Estimates, from a fitted model

# ML-estimated coefficient of thermal conductivity [W/mK]; ML-estimated atomic volume [Å³/atom]; ML-estimated polycrystalline Young's modulus [GPa]
BaBiFSe$_{3}$Sr (P4/nmm) is 0.67 27.7 57
Ag$_{3}$NbS$_{3.75}$O$_{0.25}$ is 0.68 24.1 29
Ti0.63Si2.37N3.71O0.22 (Fd-3m) is 15.1 9.59 390
AlAs5 is 3.26 22.4 73
Gd$_{5}$O$_{12}$Y$_{3}$ is 4.89 15.41 160
I$_{3}$Ir is 2.01 32.2 34
As$_{6}$BiLa$_{4}$Ni$_{7}$ is 10.5 17.93 130
F$_{4}$LiSc (I4$_{1}$/a) is 5.1 10.89 90
Al2GeO5 (Pnnm) is 6.1 11.11 230
Ag$_{3}$NbTe$_{1.96}$Se$_{2.04}$ (P$\bar{4}$3m) is 0.84 29.1 31
AgAs$_{2}$ is 3.97 20.9 63
Zr3WCl3O6 is 2.94 16.29 110
Ni7S8 (C2/c) is 12.3 14.35 130
NdSiNO2 (P63/mcm) is 3.10 13.95 160
Tb$_{0.01}$Yb$_{0.99}$VO$_{4}$ is 4.27 12.91 150
LiYb$_{0.99}$Ho$_{0.01}$F$_{4}$ is 2.96 11.56 110
CaDyO$_{25}$P$_{6}$Ta$_{3}$ is 2.61 14.16 110
Ba$_{4}$Hf$_{3}$Te$_{10}$ is 0.52 34.7 52
AgO$_{2}$Sb is 1.34 16.15 45
YbBe2Sb2 is 5.1 21.5 80
Cd$_{0.3}$Hg$_{0.7}$S is 1.20 25.2 45
BaNiPb$_{3}$ is 18.4 27.7 56
FeIn$_{10}$Na$_{2}$S$_{17}$ is 1.72 22.3 59
OsSbYb is 4.59 20.9 130
DySe$_{3}$Y is 1.25 25.4 77
Rb2Cu3O4 (C2/c) is 2.61 16.47 56
O$_{4}$PtSe is 5.5 13.35 68
AgS$_{6}$SbTi$_{2}$ is 0.85 20.4 57
Cs$_{2}$I$_{3}$K is 0.83 48.2 15
CaOs4As3 is 7.3 16.70 180
HfV is 15.0 18.12 80
CsI$_{3}$Na$_{2}$ (Pnma) is 0.58 40.8 16